Surrogate-model predictions for materials that may not exist (not first-principles results):

Q: What does ML-r²SCAN give for Zn2CrCu (space group P4/mmm, #123)?
A: The interband part of Im ε(ω) at a photon energy of 1.25 eV is 33.9.

Task: estimate the ML-r²SCAN result for Cu4AuGa3 (space group I4/mmm, #139).
Answer: interband part of Im ε(ω) at a photon energy of 1.25 eV 29.4